Surrogate-model predictions

Formula & Case & Theory & Reaction energy gain for Mg_Hf(-2) + Se_O(+2) → Mg_Hf–Se_O(0) [eV] \\
\hline
monoclinic HfO2 & Mg_Hf-Se_O pair & ML-estimated HSE06 & 2.25 \\